At the ML-r2SCAN with HSE06 band edges level, a N atom occupying an O lattice site in NbO(AsO4) (Cc) (in the growth regime where the defect forms most readily) (remark: further charges may be stable) shows an E_form (EF at midgap) of 3.96 eV. At the ML-r2SCAN with HSE06 band edges level, a missing N atom in SrMgP3O2N5 (P2_1/c) (in the growth regime where the defect forms most readily) (remark: further charges may be stable) shows an E_form (EF at midgap) of 2.30 eV. According to ML-r2SCAN+rVV10 with HSE06 band edges, a Sb atom occupying a Te lattice site in MgCdTe2 (I-42d) (in the growth regime where the defect forms most readily) (remark: further charges may be stable) has an E_form (EF at midgap) of 0.90 eV. According to an ML model of the study of a defect (r2SCAN+rVV10, against HSE06's band edges, with one trapped carrier's self-interaction removed), a Zr atom occupying a Nb lattice site in Rb2AgNbS4 (Fddd) (remark: further charges may be stable) has a formation energy of the defect with the Fermi level at mid-gap, under growth conditions that favour it of 0.67 eV. At the ML-r2SCAN with HSE06 band edges level, S on Se's site in RuMo2Se4 (P-1) (in the growth that favours it most) (remark: further charges may be stable) shows an E_form (EF at midgap) of 0.03 eV. According to ML-r2SCAN+rVV10 with HSE06 band edges, a Te atom occupying a S lattice site in Na2TlInS4 (P2/m) (in the growth regime where the defect forms most readily) (remark: further charges may be stable) has an E_form (EF at midgap) of 0.88 eV. According to ML-r2SCAN with HSE06 band edges, a Eu atom occupying an Y lattice site in YVO4 (I4_1/a) (in the growth regime where the defect forms most readily) (remark: further charges may be stable) has an E_form (EF at midgap) of 0.31 eV. According to ML-r2SCAN with HSE06 band edges, Fe on Sn's site in CdSnF6 (R-3) (in the growth that favours it most) (remark: further charges may be stable) has an E_form (EF at midgap) of 0.53 eV. At the ML-r2SCAN with HSE06 band edges level, a Ca atom occupying a Sc lattice site in Sc2ZrS5 (Pnma) (in the growth regime where the defect forms most readily) (remark: further charges may be stable) shows an E_form (EF at midgap) of 0.57 eV. According to ML-r2SCAN with HSE06 band edges, a N atom occupying a Se lattice site in CdZn4Se4S (Imm2) (in the growth regime where the defect forms most readily) (remark: further charges may be stable) has an E_form (EF at midgap) of 2.01 eV. According to an ML model of the study of a defect (r2SCAN, against HSE06's band edges), a Zn interstitial in Ca2Hf3O8 (C2/m) (remark: further charges may be stable) has a formation energy of the defect with the Fermi level at mid-gap, under growth conditions that favour it of 0.57 eV. At the ML-r2SCAN+rVV10 with HSE06 band edges level, a Sr atom occupying a K lattice site in KNdS2 (R-3m) (in the growth regime where the defect forms most readily) (remark: further charges may be stable) shows an E_form (EF at midgap) of -1.12 eV.